Estimated by a model fitted to DFT

The Ti–C complex (TiGa–CGa) in alpha-gallium nitride was studied in ML-HSE06 (remark: shallow levels aren't counted), where its (2+/+) charge transition level above the VBM equals 2.43 eV.
The W–P complex (WIn–PIn) in zinc-blende indium phosphide was studied in surrogate HSE06 (remark: shallow levels aren't counted), where its (2+/+) charge transition level above the VBM equals 0.82 eV.
The Li–B complex (Li(i)–B(Hf)) in baddeleyite-type hafnium oxide was studied in ML-estimated HSE06 (remark: shallow levels aren't counted), where its (-/2-) charge transition level above the VBM equals 5.12 eV.
Within ML-HSE06, the P–Mg complex (PO–MgZn) in wurtzite zinc oxide (remark: shallow levels aren't counted) is found to have an acceptor ionization energy (0/-) of 1.59 eV.
Within ML-estimated HSE06, Mg on Si's site next to Na on Si's site in beta-Si3N4 [P63/m] (remark: shallow levels aren't counted) is found to have a (3-/4-) charge transition level above the VBM of 3.06 eV.
The H–Ca complex (H(i)–Ca(In)) in bixbyite indium oxide [Ia-3] was studied in surrogate HSE06 (remark: shallow levels aren't counted), where its (+/0) charge transition level above the VBM equals 0.33 eV.
Within ML-predicted HSE06, Al on Zr's site next to interstitial O in monoclinic ZrO2 [P21/c] (remark: shallow levels aren't counted) is found to have a (+/0) charge transition level above the VBM of 1.45 eV.
Within surrogate HSE06, the Li–F complex (LiAl–FO) in corundum (alumina) (remark: shallow levels aren't counted) is found to have a (2+/+) charge transition level above the VBM of 0.31 eV.